ML estimates for possibly hypothetical materials (not calculations):

ML-r²SCAN predicts that Hf2ZrZnP (Cmcm) has a 33 component of the elastic stiffness tensor in Voigt notation of 230 GPa.
ML-r²SCAN gives Sr2CaAg3Sn4 (P-4m2) a 33 component of the elastic stiffness tensor in Voigt notation of 76 GPa.
ML-r2SCAN+rVV10 gives Tl2ZnSnSe4 (I-42m) a 33 component of the elastic stiffness tensor in Voigt notation of 81 GPa.
ML-r²SCAN gives MgTiO3 (R-3c) a 33 component of the elastic stiffness tensor in Voigt notation of 328 GPa.
ML-r²SCAN gives Sc5NbGa4 (Cmmm) a 33 component of the elastic stiffness tensor in Voigt notation of 115 GPa.
ML-r²SCAN predicts that HoHg3 (P6_3/mmc) has a 33 component of the elastic stiffness tensor in Voigt notation of 110 GPa.
ML-r²SCAN gives La2IrCu3Ga4 (P-4m2) a 33 component of the elastic stiffness tensor in Voigt notation of 134 GPa.
ML-r²SCAN gives LaFe2Sn9 (P4mm) a 33 component of the elastic stiffness tensor in Voigt notation of 102 GPa.